ML estimates for real and hypothetical materials (not first-principles results):

| compound | symmetry | case | functional | remark | result |
|---|---|---|---|---|---|
| (010)-oriented AgBi₃O₅ surface | P2₁2₁2₁ | from the bulk band edges | ML-r2SCAN meta-GGA | - | IP 5.1 eV |
| ThP₂S₆ | P4₂/m | - | ML-r2SCAN meta-GGA | - | predicted electronic band gap 2.7 eV |
| Mg₂MnVO₄ | P2/m | - | ML-r²SCAN+U | - | predicted electronic band gap 2.1 eV |
| (010)-oriented V₁₂Ga₃Sn surface | Pmmm | - | ML-r2SCAN meta-GGA | - | specific surface energy 2.2 J m⁻² |
| Ca₂BiF | P2₁/c | N_F center | ML-DD-RSH-CAM | further charges may be stable | trap level E_t − E_v (0/-1) 0.3 eV |
| La₂SiO₄(CN₂) | P-1 | - | ML-r2SCAN meta-GGA | - | κ_L (avg., isotopically pure, 300 K, r2SCAN-BTE) 2.0 W/mK |
| KCr₃O₈ | C2/m | 300 K | ML-r²SCAN+U | - | monoisotopic lattice thermal conductivity 1.7 W/mK |
| DyAgSi | P63/mmc | (10-10) surface | ML-r2SCAN meta-GGA | - | E_vac − E_F 3.2 eV |
| (101)-oriented manganese antimony telluride surface | C2/m | - | ML-r²SCAN+rVV10 | - | specific surface energy 0.3 J m⁻² |
| amorphous Si37Te49S14 | - | - | ML-r2SCAN meta-GGA | a learned potential made the glass | ε_s 9 |
| SrSe | P213 | - | ML-r²SCAN, quasi-harmonic to first order | - | r²SCAN orientation-averaged coefficient of linear thermal expansion at 300 K 17 ppm/°C |
| tin | Im-3m | dilute solid solution of zirconium | ML-r2SCAN meta-GGA | - | dissolution energy from the elemental solute 0.1 eV |